Properties predicted by machine learning for materials that may not exist (not calculations)

With ML-r²SCAN, we obtain for Cu2FeNiSn2Sr2 in Cm a predicted band gap of 0.00 eV.
Calculations on Ag4MnNi3 in Pmmm with ML-r²SCAN yield a predicted band gap of 0.00 eV.
With ML-r2SCAN with HSE06 band edges, we obtain for ReSi on InGaP2(001) (remark: this method failed a lab check) an n-type barrier height of 0.87 eV.
With ML-r2SCAN+rVV10, we obtain for SnTaTe4 in C2/m a K0 of 30.5 GPa.
Calculations on amorphous Ca0.7Si0.3O1.3 on GaN with ML-r2SCAN with hybrid band edges (remark: a learned potential made the glass; this method failed a lab check) yield a conduction band discontinuity (Ca0.7Si0.3O1.3 relative to GaN) of 2.09 eV.
With ML-r²SCAN, we obtain for V6ZnSb2 in I422 a room-temperature resistivity of 136 micro-ohm cm.
Calculations on a-SiAlBOxNy (Si:Al:B = 82:12:6, O:N = 59:41) with ML-r2SCAN+rVV10 (remark: a learned potential made the glass) yield a Young modulus of 141 GPa.
With ML-HSE06, we obtain for F2Hf2O6W in Cmm2 a predicted band gap of 3.94 eV.
With ML-HSE06, we obtain for Ga2Ni9Te in P4/mmm a predicted band gap of 0.00 eV.
Calculations on N on S's site in Ag2SnTe2S in Cmc21 with ML-HSE06 (remark: further charges may be stable) yield an acceptor ionization energy (0/−1) of 0.09 eV.
With ML-r2SCAN+rVV10, we obtain for amorphous silicon-carbon-hydrogen (20 at.% Si, 60 at.% C and 20 at.% H, ρ = 1.798 g/cm³) (remark: a learned potential made the glass) a Young modulus of 101 GPa.
Calculations on the RbErO2 (0001)/CaCrO4 (100) interface, coincidence cell 2 with ML-r2SCAN+rVV10 with HSE06 band edges (remark: 4f levels left out) yield a valence band offset Ev(RbErO2) − Ev(CaCrO4) of 2.65 eV.
Calculations on Ce6O48Sm13Y13 in P-1 with ML-r²SCAN (remark: 4f levels left out) yield a predicted band gap of 0.70 eV.
With ML-r²SCAN, we obtain for the IrTa/a-SiO2 interface (remark: a learned potential made the glass) an unrelaxed work of separation of 1.84 J/m^2.
Calculations on Ge3H4BrN3O3Pb in R3c with ML-r2SCAN+rVV10 yield an electron band mass of 0.86 m_0.
With ML-HSE06, we obtain for amorphous Ga10S7Te78Se5 (remark: a learned potential made the glass) a predicted energy gap excluding band tails of 1.22 eV.